Machine-learning estimates, not calculations

LiGa(100) deposited on InAs(100)
functional: estimated r²SCAN+rVV10
remark: this method failed a lab check: work of separation
separation work: 1.63 J/m^2

FeF2(110) deposited on InSb(110)
functional: estimated r²SCAN+rVV10
separation work: 0.86 J/m^2

Cu(111) deposited on LaRu2(111)
functional: estimated r²SCAN+rVV10
separation work: 2.51 J/m^2

CoSi2(111) deposited on YCu5(10-10)
functional: estimated r²SCAN+rVV10
separation work: 2.95 J/m^2